orthorhombic Rb2Se3(110) grown on hexagonal BN(0001) / ML-r2SCAN+rVV10 (remark: this method failed a lab check) / work of separation W_sep 0.2 J m⁻²
Ca-Au-Bi compound CaAu10Bi (#47) / ML-r²SCAN / free-carrier plasma frequency 4.6 eV
strontium telluride (SrTe) (#225), point defect Y_Sr / ML-HSE (remark: further charges may be stable) / (0/+) defect level above the top of the valence band 2.4 eV
amorphous Si0.68K0.32O0.468N0.702 / ML-r2SCAN+rVV10 (remark: a learned potential made the glass) / Young's modulus (Y) 89 GPa